Approximate values from a learned model for possibly hypothetical materials (not simulated directly).

tetragonal CaNiAl₆ in P4/mmm, #123 | ML-r²SCAN | compression modulus: 81 GPa
orthorhombic Nb₁₂Sn₂GePd in P222₁, #17 | ML-r²SCAN | E_form: -0.21 eV per atom
In0.125Ga0.875Sb/In0.25Ga0.75P0.125Sb0.875 on In0.875Al0.125As(001) | ML-HSE06 + spin-orbit coupling (remark: this method failed a lab check) | E_v(In₀.₁₂₅Ga₀.₈₇₅Sb) - E_v(In₀.₂₅Ga₀.₇₅P₀.₁₂₅Sb₀.₈₇₅): 0.09 eV
V2CMg in P63/mmc, neutral C vacancy, C-rich | ML-r²SCAN | ΔE_f: 2.97 eV
PdSi(011) (Pnma) on top of Bi₂Te₃(0001) (R3̄m) | ML-r2SCAN+rVV10 with HSE06 band edges (remark: this method failed a lab check) | n-SBH: -0.78 eV
YH₂ on a ZnO(0001̄) substrate | ML-r2SCAN with HSE06 band edges (remark: this method failed a lab check) | n-SBH: 0.09 eV
P63/mmc Hf(10-11) on P4mm BaTiO3(100) | ML-r2SCAN+rVV10 (remark: this method failed a lab check) | ideal work of separation: 3.29 J/m^2
TiC(100) (Fm3̄m)/SiGe(110) (F4̄3m) | ML-r2SCAN+rVV10 (remark: this method failed a lab check) | ideal work of separation: 1.75 J/m^2
LaAl3Cu6Ge3 in Fdd2, (331) surface | ML-r2SCAN+rVV10 | WF: 4.19 eV
trigonal VWMo in P3m1, #156 | ML-r²SCAN | shear elastic modulus: 110 GPa
GaAs/Hg0.3125Mg0.6875Te on InP(001) | ML-HSE06 + spin-orbit coupling (remark: this method failed a lab check) | E_c(Hg₀.₃₁₂₅Mg₀.₆₈₇₅Te) - E_c(GaAs): 0.52 eV
orthorhombic Ag₃Sb₂ (010) in Ibam, #72 | ML-RPBE | DFT-RPBE adsorption energy E_ads of N: 1.91 eV
Pd, dilute Ru dopant | ML-r²SCAN | solution energy referenced to the solute's elemental chemical potential: 0.49 eV
amorphous Ge45Se33In22 | ML-r2SCAN+rVV10 (remark: a learned potential made the glass) | ΔE_form: -0.17 eV per atom
Ta₃La/a-SiO₂ | ML-r²SCAN (remark: a learned potential made the glass) | work of separation W_sep without relaxation: 2.12 J/m^2
AlAs(110) (F4̄3m)/NiS(101̄1) (R3m), coincidence cell 3 | ML-r2SCAN+rVV10 (remark: this method failed a lab check) | ideal work of separation: 1.09 J/m^2